Estimated by a model fitted to DFT

Fm-3m HfC(100) grown on I41/a CaWO4(001) / surrogate r2SCAN+rVV10 (remark: this method failed a lab check: work of separation) / ideal work of separation (W_sep) 1.42 J m⁻²
P-31m Ta2N(10-10) grown on Pm-3n Nb3Pt(100) / surrogate r2SCAN+rVV10 / ideal work of separation (W_sep) 5.38 J m⁻²
I4/mmm WSi2(110) grown on Pm-3m PaIr3(111) / surrogate r2SCAN+rVV10 / ideal work of separation (W_sep) 4.1 J m⁻²
P63/mmc V2AlC(10-10) grown on P4/mmm CoPt(001) / surrogate r2SCAN+rVV10 / ideal work of separation (W_sep) 3.29 J m⁻²